ML-r2SCAN gives B3CoInNi4Ta2 (space group #38) a resistivity at 300 K of 53 μΩ cm.
ML-r2SCAN gives AsMoSc (space group #62) a resistivity at 300 K of 54 μΩ cm.
ML-PBEsol gives Cu2PdSb2 (space group #25) a resistivity at 300 K of 15.0 μΩ cm.
ML-r2SCAN predicts that C6Ca (space group #8) has a resistivity at 300 K of 17.7 μΩ cm.
ML-r2SCAN gives AlCTa2 (space group #160) a resistivity at 300 K of 14.4 μΩ cm.
ML-r2SCAN predicts that CaMg2Y2 (space group #63) has a resistivity at 300 K of 62 μΩ cm.
ML-PBEsol+SOC predicts that As2Sc4SeTe (space group #194) has a resistivity at 300 K of 29.4 μΩ cm.
ML-r2SCAN predicts that MgPtSi (space group #62) has a resistivity at 300 K of 20.2 μΩ cm.
ML-PBEsol gives Hf2Mo3N6 (space group #193) a resistivity at 300 K of 100 μΩ cm.
ML-r2SCAN predicts that N2NbTa (space group #186) has a resistivity at 300 K of 32.8 μΩ cm.
ML-r2SCAN predicts that InSc6Se4 (space group #63) has a resistivity at 300 K of 120 μΩ cm.
ML-PBEsol predicts that Au3CeGa8Ru4 (space group #123) has a resistivity at 300 K of 30.6 μΩ cm.